Estimates, from a fitted model

Columns: ML-estimated lattice parameter c [angstroms]; ML-estimated Young's modulus [GPa]; ML-estimated heat of formation [eV/atom]; ML-estimated volume per atom [Å³]; ML-estimated Debye temperature θ_D [K]
Er$_{10}$In$_5$Br$_4$ (I4/mcm, no. 140) 10.20 77 -1.00 26.1 210
P-6c2 KMgIrO3F 8.00 100 -2.02 13.88 340
SrAg$_2$Hg$_2$O$_4$ (P4/nbm, no. 125) 8.26 51 -0.95 17.17 180
NaCoSb (P4/nmm, no. 129) 7.58 52 -0.23 21.5 230
PrZn$_2$Sb$_2$ (P$\bar{3}$m1, no. 164) 7.48 67 -0.61 25.5 230
Sr$_6$PtRu$_2$Br$_2$O$_{12}$ (P$\bar{3}$m1, no. 164) 9.42 90 -2.28 16.34 300
KAlO$_3$ (R$\bar{3}$, no. 148) 12.60 77 -2.25 13.86 430
RbC (I4$_1$/acd, no. 142) 12.63 18 0.00 29.5 160
Na$_4$RhH$_4$ (I4/m, no. 87) 5.46 40 -0.26 14.41 360
SrCeP (I4/mmm, no. 139) 13.25 64 -1.10 30.2 230
Sm$_2$Be$_2$SiO$_7$ (P$\bar{4}$2$_1$m, no. 113) 4.720 210 -3.50 11.03 570
Fe$_{1.86}$Mn$_{1.14}$Sn$_{0.75}$Sb$_{0.25}$ (P6$_3$/mmc, no. 194) 6.01 140 -0.05 14.24 330
CsK$_2$SiF$_7$ (P4/mbm, no. 127) 6.40 34 -3.34 16.59 260
Mn$_{0.66}$NiGeFe$_{0.34}$ (P6$_3$/mmc, no. 194) 5.36 160 -0.30 12.70 360
BaSmMg (P$\bar{6}$2m, no. 189) 9.25 27 -0.08 38.0 150
ErPAu (P6$_3$/mmc, no. 194) 9.31 120 -1.03 19.55 250